Estimates, from a fitted model

# ML-estimated elastic constant c11 [GPa]; ML-estimated volume per atom [Å³]; ML-estimated ΔH_f [eV/atom]
K<sub>0.05</sub>Cs<sub>0.95</sub>F 44.9 27.0 -2.87
SiCu 182 14.02 -0.04
Fe<sub>0.32</sub>Mn<sub>0.68</sub> 186 12.08 -0.05
Lu<sub>4</sub>MgRh [F-43m] 98 24.9 -0.43
Ag0.47Te0.53 [Pm-3m] 55 25.6 -0.08
Cu0.98Pt0.02 174 11.83 -0.01
K<sub>2</sub>SeF<sub>6</sub> 33.0 16.09 -2.33
Ge2Se 78 22.9 -0.19
Yb<sub>0.75</sub>Ti<sub>0.25</sub> 40.6 32.5 0.00
V<sub>0.3</sub>Mo<sub>2.7</sub> 453 15.30 -0.06
YbNi<sub>3</sub>P<sub>2</sub> 259 13.06 -0.92
CuNa<sub>4</sub> 15.0 32.2 0.09
Ba(AgO)2 92 18.49 -1.30
KTbO<sub>2</sub> 196 16.37 -3.04
Ni<sub>2</sub>Sn 218 13.53 -0.23
Nb0.7Ru0.3 351 16.45 -0.23
MnBrF [P4/nmm] 74 19.86 -2.08
Cs5Bi2Cl11 25.1 35.5 -1.75
Sc<sub>2</sub>Ir<sub>2</sub>O<sub>7</sub> 389 10.87 -2.26
Pb<sub>0.9</sub>Mg<sub>0.1</sub>Se 111 28.2 -0.56
GePbSe<sub>3</sub> 45.7 27.3 -0.41
Be2Rh 314 9.70 -0.52
Zn<sub>0.88</sub>Mg<sub>0.12</sub>O 197 12.05 -1.95
Lu<sub>0.96</sub>Yb<sub>0.04</sub>PO<sub>4</sub> 319 11.53 -3.39